# Learned estimates of DFT results

When Sr₂MgPAs (space group Cmc2₁) is calculated with ML-r2SCAN and r2SCAN+rVV10, the high-frequency dielectric constant is 7.1.
We ran ML-r²SCAN on Ba2In2Se5 (space group Pbca) and found that its ε_elec from r2SCAN is 6.1.
When K₂CeUTe₄ (space group P2/m) is calculated with ML-HSE, the high-frequency dielectric constant is 5.9.
We ran ML-HSE on Sc4MgS7 (space group Cm) and found that its high-frequency dielectric constant is 6.7.
When NaRaIrH₆ (space group F-43m) is calculated with ML-HSE, the high-frequency dielectric constant is 3.4.
We ran ML-HSE on KSnBr₂F (space group P2₁/m) and found that its high-frequency dielectric constant is 3.4.
We ran ML-r²SCAN on Ni4AgSeO7 (space group P21/c) and found that its ε_elec from r2SCAN is 6.8.
When NaLaEuH₆ (space group P3) is calculated with ML-r²SCAN, the high-frequency dielectric constant is 5.5.
We ran ML-r2SCAN+U and PBEsol+U on CsCo₃O₆ (space group C2/m) and found that its high-frequency dielectric constant is 6.9.
When Cs₂LiCrF₆ (space group Fm-3m) is calculated with ML-HSE, the high-frequency dielectric constant is 2.4.
We ran ML-HSE on potassium tetrachloroferrate(III) (space group Pnna) and found that its high-frequency dielectric constant is 2.7.
We ran ML-HSE on BiSF (space group Pnma) and found that its high-frequency dielectric constant is 7.4.
We ran ML-HSE on TiTa2O7 (space group F222) and found that its high-frequency dielectric constant is 4.8.
We ran ML-HSE06, on the structure from r2SCAN on SrIn₂Si₅Sn₂N₁₂ (space group R-3) and found that its high-frequency dielectric constant (HSE06) is 4.8.
We ran ML-r²SCAN on Zn₈Al₈GaAs₇S₈ (space group R3m) and found that its ε_elec from r2SCAN is 7.2.
When C₂SO₄F₄ (space group P2₁/c) is calculated with ML-r²SCAN, the ε_elec from r2SCAN is 2.1.